compound, functional, remark, electron barrier [eV]
interface between HfO₁.₇₁N₀.₁₉ and single-layer WS₂, ML-r²SCAN with hybrid band edges, a learned potential made the glass; this method failed a lab check, 1.82
interface between TiO₁.₄₅N₀.₃₆ and SiGe₃, ML-r²SCAN with hybrid band edges, a learned potential made the glass; this method failed a lab check, 0.46
amorphous Sm0.7Zn0.3O1.35 on 4H-SiC, ML-r²SCAN with hybrid band edges, a learned potential made the glass; this method failed a lab check; 4f levels left out, -0.60
amorphous Zr0.9Ta0.1O2.05 on 4H-SiC, ML-r²SCAN with hybrid band edges, a learned potential made the glass; this method failed a lab check, 0.30
interface between Al₂Be₂O₅ and GaN, ML-r²SCAN with hybrid band edges, a learned potential made the glass; this method failed a lab check, 2.82
interface between Nb₀.₇N₀.₃O₂.₅ and single-layer WS₂, ML-r²SCAN with hybrid band edges, a learned potential made the glass; this method failed a lab check, -0.26
interface between Nb₀.₆Hf₀.₄S₂.₃ and single-layer MoS₂, ML-r²SCAN with hybrid band edges, a learned potential made the glass; this method failed a lab check, 0.73
interface between B₀.₉Tb₀.₁O₀.₉₁N₀.₃₉ and GaN, ML-r²SCAN with hybrid band edges, a learned potential made the glass; this method failed a lab check; 4f levels left out, 3.74
interface between SmAlO₃ and GaN, ML-r²SCAN with hybrid band edges, a learned potential made the glass; this method failed a lab check; 4f levels left out, 1.86
interface between Ti₀.₉Sm₀.₁O₁.₁₉N₀.₅₁ and GaN, ML-r²SCAN with hybrid band edges, a learned potential made the glass; this method failed a lab check; 4f levels left out, 0.14
interface between Ga₀.₅Ti₀.₅O₁.₀₇N₀.₄₆ and GaN, ML-r²SCAN with hybrid band edges, a learned potential made the glass; this method failed a lab check, 0.63
amorphous Tb0.7Ta0.3O1.8 on GaN, ML-r²SCAN with hybrid band edges, a learned potential made the glass; this method failed a lab check; 4f levels left out, 1.62
interface between TbYO₃ and 4H-SiC, ML-r²SCAN with hybrid band edges, a learned potential made the glass; this method failed a lab check; 4f levels left out, -0.19
interface between Dy₂O₃ and Ga₂AsP, ML-r²SCAN with hybrid band edges, a learned potential made the glass; this method failed a lab check; 4f levels left out, 1.22
interface between Nb₀.₈Y₀.₂O₂.₃ and single-layer MoS₂, ML-r²SCAN with hybrid band edges, a learned potential made the glass; this method failed a lab check, 0.77
interface between HfO₁.₇₁N₀.₁₉ and In₂AsP, ML-r²SCAN with hybrid band edges, a learned potential made the glass; this method failed a lab check, 2.78
interface between Ti₀.₇B₀.₃O₁.₈₅ and InGaP₂, ML-r²SCAN with hybrid band edges, a learned potential made the glass; this method failed a lab check, 0.90
interface between Tb₀.₇Ba₀.₃O₀.₉₈N₀.₂₅ and InAs, ML-r²SCAN with hybrid band edges, a learned potential made the glass; this method failed a lab check; 4f levels left out, 2.31
interface between NdO₀.₉₁N₀.₃₉ and InP, ML-r²SCAN with hybrid band edges, a learned potential made the glass; this method failed a lab check; 4f levels left out, 1.34
interface between Sc₀.₈Ta₀.₂O₁.₂₄N₀.₃₁ and GaN, ML-r²SCAN with hybrid band edges, a learned potential made the glass; this method failed a lab check, 1.23
interface between Nd₂Hf₂O₇ and Ge, ML-r²SCAN with hybrid band edges, a learned potential made the glass; this method failed a lab check; 4f levels left out, 2.76
interface between Ge₀.₈Al₀.₂O₁.₉ and InGaAs₂, "ML-r²SCAN with hybrid band edges, after melting in r²SCAN", this method failed a lab check, 1.92
interface between AlScO₃ and InP, ML-r²SCAN with hybrid band edges, a learned potential made the glass; this method failed a lab check, 2.85
amorphous Lu2Si2O7 on GaAs, ML-r²SCAN with hybrid band edges, a learned potential made the glass; this method failed a lab check, 2.77
amorphous La0.5Sm0.5O1.09N0.27 on 3C-SiC, ML-r²SCAN with hybrid band edges, a learned potential made the glass; this method failed a lab check; 4f levels left out, 1.63
amorphous Nb0.8N0.2O2.3 on InGaAs2, ML-r²SCAN with hybrid band edges, a learned potential made the glass; this method failed a lab check, 1.37
amorphous Zn0.6Ho0.4O1.2 on InAlAs2, ML-r²SCAN with hybrid band edges, a learned potential made the glass; this method failed a lab check; 4f levels left out, 0.31
amorphous Si1O0.8N0.8 on SiGe3, ML-r²SCAN with hybrid band edges, a learned potential made the glass; this method failed a lab check, 3.10
amorphous La0.6Zr0.4O1.7 on Si3Ge, ML-r²SCAN with hybrid band edges, a learned potential made the glass; this method failed a lab check, 2.00
interface between Nd₀.₉Si₀.₁O₁.₅₅ and Si, ML-r²SCAN with hybrid band edges, a learned potential made the glass; this method failed a lab check; 4f levels left out, 1.87
interface between Al₀.₉Sc₀.₁O₀.₉₁P₀.₃₉ and 4H-SiC, ML-r²SCAN with hybrid band edges, a learned potential made the glass; this method failed a lab check, 0.76
amorphous In0.8Ge0.2O1.6 on GaN, ML-r²SCAN with hybrid band edges, a learned potential made the glass; this method failed a lab check, -1.25